{"formula": "Ni5RhZn4(1 1 1) slab", "sg": "P4/mmm, No. 123", "xc": "ML-r2SCAN", "surface energy σ [J m⁻²]": 1.9}
{"formula": "Be7Al3(1 0 1) slab", "sg": "Immm, No. 71", "xc": "ML-r2SCAN", "surface energy σ [J m⁻²]": 1.2}